# Output of a DFT surrogate for known or invented materials

We ran ML-r2SCAN+D4 on the triclinic BiSbCl8 (23-1) surface (space group P-1) and found that its ionization potential is 8.1 eV.